{"formula": "K0.5Ag0.5TaO3/AgTaO3 on KTa0.25Nb0.75O3(001)", "xc": "an ML model of a dielectric-dependent hybrid+SOC", "remark": "this method failed a lab check", "valence band lineup (first layer measured from the second layer) [eV]": -0.39}
{"formula": "interface of KSb₀.₅Ta₀.₅O₃ with KTaO₃, (001) orientation, at the in-plane lattice constant of K₀.₅Ag₀.₅TaO₃", "xc": "an ML model of a dielectric-dependent hybrid+SOC", "remark": "this method failed a lab check", "valence band lineup (first layer measured from the second layer) [eV]": -0.32}